Machine-learning estimates, not calculations

1. α-quartz SiO2, S_O-N_i complex: ML-predicted HSE06 (remark: shallow levels aren't counted) ε(3+/2+) − E_v 0.1 eV